Rough figures, taken from calculations and perturbed at random

{"compound": "monoclinic HfO2", "space_group": "P21/c", "system": "Ba on Hf's site next to N on O's site", "method": "approximate HSE", "remark": "Ba_Hf–N_O(+4) may not be converged; the host may rearrange around Ba_Hf–N_O(+3); the host may rearrange around Ba_Hf–N_O(+4)", "E(+3/+4) - E_VBM [eV]": 0.43}